Surrogate-model predictions

* hexagonal Cr₂AlC (101̄0)/skutterudite IrAs₃ (110) junction: ML-estimated r2SCAN+rVV10 (remark: this method failed a lab check: work of separation) W_sep 2 J/m^2
* fcc Ag (100)/rhombohedral RbHoSe₂ (101̄1) junction: ML-estimated r2SCAN+rVV10 (remark: this method failed a lab check: work of separation) W_sep 0.7 J/m^2